{"formula": "Al2O3(100) (C2/m)/SrHfO3(010) (Pnma) junction", "xc": "ML-r2SCAN+rVV10 with HSE06 band edges", "VBO (Al2O3 relative to SrHfO3) [eV]": 0.0}
{"formula": "RaNiIrO6", "sg": "No. 149", "xc": "ML-r2SCAN+U", "remark": "without LO-TO splitting", "ω_max(Γ) [cm⁻¹]": 698}